# ML estimates for possibly hypothetical materials (not first-principles results)

We ran ML-r2SCAN+rVV10 on 1L WSSe (S side down)/silver(110) and found that its work of separation without relaxation is 0.73 J/m2.
We ran ML-r2SCAN+rVV10 on the (1 1 1) tetragonal Ru2BaCuO6 surface in P4/mmm and found that its surface energy per unit area is 1.39 J/m2.
When the (3 1 1) surface plane of cubic molybdenum dinitride (MoN2) in Fd-3m (from the bulk band edges) is calculated with ML-HSE, the VBM depth below vacuum is 5.88 eV.
We ran ML-r2SCAN+rVV10 on monolayer GeSe on HfSiS and found that its work of separation without relaxation is 0.36 J/m2.
We ran ML-r2SCAN with HSE06 band edges on N on S's site in CdGa4P4S in R3m (in the growth that favours it most) (remark: further charges may be stable) and found that its defect formation enthalpy with the Fermi energy at midgap is 1.21 eV.
When W3Mo2O15 in Cc is calculated with ML-HSE, the clamped-ion dielectric permittivity ε(∞) is 4.52.
When the (010) surface of ZrTeS4 in C2/m is calculated with ML-r2SCAN+rVV10, the surface energy per unit area is 0.32 J/m2.
We ran ML-r²SCAN on a neutral Na vacancy in NaTi(CN2)2 in Pbcn (Na-rich) and found that its E_f is 2.11 eV.